At the ML-r²SCAN level, SiPd2F8 (P-31m) shows an estimated band gap with SOC of 1.78 eV.

At the ML-r2SCAN+rVV10 level, Sb(0001) on Sr-ended SrHfO3(101) (orthorhombic perovskite structure) shows a separation between the metal and substrate slabs of 3.11 Å.

According to ML-r2SCAN+U, Ba4Sr2Sn5O15 (P1) has an estimated dE_g^dir/d ln V of -4.20 eV.

At the ML-r²SCAN level, V4W3Al (Im-3m) shows a calculated density of 11.3 g cm⁻³.